Estimates from a network trained on simulations:

According to ML-r2SCAN+U, CrTa<sub>2</sub>O<sub>5</sub>N (P1, no. 1) has a formation enthalpy of -2.7 eV per atom.
According to ML-r2SCAN+rVV10, CsY<sub>2</sub>AsS<sub>2</sub> (P-3m1, no. 164) has a formation enthalpy of -2.0 eV per atom.
At the ML-r²SCAN level, Zr<sub>4</sub>NiZn (P4/mmm, no. 123) shows a formation enthalpy of -0.2 eV per atom.
At the ML-r2SCAN+U level, BiNi<sub>2</sub>AlP<sub>2</sub>O<sub>10</sub> (P2<sub>1</sub>/m, no. 11) shows a formation enthalpy of -2.2 eV per atom.